Estimates for ideal, clean interfaces

yttrium monoselenide (100) on top of indium(101) | estimated r2SCAN+rVV10 | work of interfacial separation: 1.1 J m⁻²
Ti2AlN(0001) on top of nickel germanide (101) | estimated r2SCAN+rVV10 | work of interfacial separation: 4.5 J m⁻²